Neural-network predictions for real and hypothetical materials

When a BaNiO₃(112̄0) [P6₃/mmc]/TiO₂(110) [P4₂/mnm] junction, lattice match 2 is calculated with ML-r2SCAN+rVV10 with HSE06 band edges, the hole barrier from BaNiO₃ into TiO₂ is -0.61 eV.

When a CaTa₄O₁₁(112̄0) [P6₃22]/Ge(100) [Fd3̄m] junction is calculated with ML-r2SCAN+rVV10 with HSE06 band edges, the hole barrier from CaTa₄O₁₁ into Ge is -3.92 eV.

We ran ML-r2SCAN+rVV10 with HSE06 band edges on a Cu₂CdSnS₄(001) [I4̄2m]/ZnS(110) [F4̄3m] junction and found that its hole barrier from Cu₂CdSnS₄ into ZnS is 1.57 eV.

We ran ML-r2SCAN+rVV10 with HSE06 band edges on a K₃Sb(0001) [P6₃/mmc]/AlN(101̄0) [P6₃mc] junction and found that its hole barrier from K₃Sb into AlN is 2.65 eV.

When F-43m CuCl(110) on P63cm YInO3(10-10) is calculated with ML-r2SCAN+rVV10 with HSE06 band edges, the hole barrier from CuCl into YInO₃ is 2.05 eV.

When a K₂SnCl₆(110) [Fm3̄m]/SiB₃(010) [Imma] junction is calculated with ML-r2SCAN+rVV10 with HSE06 band edges, the hole barrier from K₂SnCl₆ into SiB₃ is -2.36 eV.

We ran ML-r2SCAN+rVV10 with HSE06 band edges on a ZnTe(110) [F4̄3m]/CrSi₂(101̄0) [P6₂22] junction, lattice match 2 and found that its hole barrier from ZnTe into CrSi₂ is -0.53 eV.

When a LaAsTe(100) [Pnma]/Bi₂MoO₆(100) [Pca2₁] junction is calculated with ML-r2SCAN+rVV10 with HSE06 band edges, the hole barrier from LaAsTe into Bi₂MoO₆ is 2.97 eV.

We ran ML-r2SCAN+rVV10 with HSE06 band edges on a Sr₂PdO₃(001) [Immm]/Sr₃V₂O₈(0001) [R3̄m] junction and found that its hole barrier from Sr₂PdO₃ into Sr₃V₂O₈ is 2.12 eV.

When a KTbS₂(0001) [R3̄m]/SnO₂(100) [P4₂/mnm] junction is calculated with ML-r2SCAN+rVV10 with HSE06 band edges (remark: 4f levels left out), the hole barrier from KTbS₂ into SnO₂ is 3.21 eV.

When Fd-3m Si(110) on Cm ScAl3N4(010) [wurtzite (11-20)] is calculated with ML-r2SCAN+rVV10 with HSE06 band edges, the hole barrier from Si into ScAl₃N₄ is 2.66 eV.

When a ScAuSn(110) [F4̄3m]/BaSnO₃(100) [Pm3̄m] junction, lattice match 2 is calculated with ML-r2SCAN+rVV10 with HSE06 band edges, the hole barrier from ScAuSn into BaSnO₃ is 3.33 eV.

We ran ML-r2SCAN+rVV10 with HSE06 band edges on an AgScO₂(011̄2) [R3̄m]/TlErS₂(0001) [R3̄m] junction (remark: 4f levels left out) and found that its hole barrier from AgScO₂ into TlErS₂ is -1.90 eV.

When a ScNiBi(110) [F4̄3m]/GaAs(100) [F4̄3m] junction is calculated with ML-r2SCAN+rVV10 with HSE06 band edges, the hole barrier from ScNiBi into GaAs is 0.65 eV.

When Cmc21 HfGeTe4(010) on F-43m GaP(110) is calculated with ML-r2SCAN+rVV10 with HSE06 band edges, the hole barrier from HfGeTe₄ into GaP is 0.63 eV.

We ran ML-r2SCAN+rVV10 with HSE06 band edges on a CdO(100) [Fm3̄m]/Cu₂CdGeSe₄(001) [I4̄2m] junction and found that its hole barrier from CdO into Cu₂CdGeSe₄ is -0.82 eV.

We ran ML-r2SCAN+rVV10 with HSE06 band edges on a Ca₂PI(101̄4) [R3̄m]/SiO₂(100) [I4̄2d] junction and found that its hole barrier from Ca₂PI into SiO₂ is 4.31 eV.

When an InGaO₃(112̄0) [P6₃/mmc]/MgGeN₂(010) [Pna2₁] junction is calculated with ML-r2SCAN+rVV10 with HSE06 band edges, the hole barrier from InGaO₃ into MgGeN₂ is -1.06 eV.

When a Cu₃NbS₄(100) [P4̄3m]/RbYS₂(112̄0) [R3̄m] junction is calculated with ML-r2SCAN+rVV10 with HSE06 band edges, the hole barrier from Cu₃NbS₄ into RbYS₂ is -0.07 eV.

When a K₂O(110) [Fm3̄m]/Ba₃As₂O₈(011̄2) [R3̄m] junction, lattice match 2 is calculated with ML-r2SCAN+rVV10 with HSE06 band edges, the hole barrier from K₂O into Ba₃As₂O₈ is 3.09 eV.

When an AlAs(110) [F4̄3m]/V₂WO₈(010) [Cmm2] junction is calculated with ML-r2SCAN+rVV10 with HSE06 band edges, the hole barrier from AlAs into V₂WO₈ is 1.35 eV.

We ran ML-r2SCAN+rVV10 with HSE06 band edges on a RbF(100) [Fm3̄m]/InP(111)A [F4̄3m] junction, lattice match 3 and found that its hole barrier from RbF into InP is -4.80 eV.

When 6H SiC(10-10) on I4/mmm BaO2(001) is calculated with ML-r2SCAN+rVV10 with HSE06 band edges, the hole barrier from SiC into BaO₂ is 0.01 eV.

When a CdAs₂(100) [I4₁22]/PbSb₂O₆(112̄0) [P3̄1m] junction is calculated with ML-r2SCAN+rVV10 with HSE06 band edges, the hole barrier from CdAs₂ into PbSb₂O₆ is 1.86 eV.

We ran ML-r2SCAN+rVV10 with HSE06 band edges on a SmSF(001) [P4/nmm]/Lu₂O₃(110) [Ia3̄] junction (remark: 4f levels left out) and found that its hole barrier from SmSF into Lu₂O₃ is 0.90 eV.

We ran ML-r2SCAN+rVV10 with HSE06 band edges on Cmcm Sr3Sn2O7(100) on I41/amd TiO2(101) and found that its hole barrier from Sr₃Sn₂O₇ into TiO₂ is 0.57 eV.

When Fm-3m MgO(100) on Fddd Sc2S3(001), fit 2 is calculated with ML-r2SCAN+rVV10 with HSE06 band edges, the hole barrier from MgO into Sc₂S₃ is -1.58 eV.

When a Cs₂PtCl₆(111) [Fm3̄m]/PbBrF(001) [P4/nmm] junction is calculated with ML-r2SCAN+rVV10 with HSE06 band edges, the hole barrier from Cs₂PtCl₆ into PbBrF is 0.10 eV.

We ran ML-r2SCAN+rVV10 with HSE06 band edges on Pnna SnWO4(010) on P63/mmc BaNiO3(11-20) and found that its hole barrier from SnWO₄ into BaNiO₃ is 1.76 eV.

We ran ML-r2SCAN+rVV10 with HSE06 band edges on a KF(100) [Fm3̄m]/Si(100) [Fd3̄m] junction, lattice match 2 and found that its hole barrier from KF into Si is -5.13 eV.

When a MnTe(112̄0) [P6₃/mmc]/In₄Sn₃O₁₂(011̄) [P1̄] junction is calculated with ML-r2SCAN+rVV10 with HSE06 band edges, the hole barrier from MnTe into In₄Sn₃O₁₂ is 3.24 eV.

When a 4H SiC(112̄0)/CsF(110) [Fm3̄m] junction, lattice match 2 is calculated with ML-r2SCAN+rVV10 with HSE06 band edges, the hole barrier from SiC into CsF is 4.08 eV.